Estimates from a network trained on simulations for possibly hypothetical materials (not calculations).

Within ML-r2SCAN, dilute-limit Si incorporation in Au is found to have an impurity solution energy relative to its pure element of 1.0 eV. Dilute-limit Cr incorporation in Ir (No. 194) was studied in ML-r2SCAN, where its impurity solution energy relative to its pure element equals -0.8 eV. Within ML-r2SCAN, dilute-limit Ge incorporation in Rh is found to have an impurity solution energy relative to its pure element of -0.8 eV. Dilute-limit Ti incorporation in Ru (No. 194) was studied in ML-r2SCAN, where its impurity solution energy relative to its pure element equals -1.1 eV.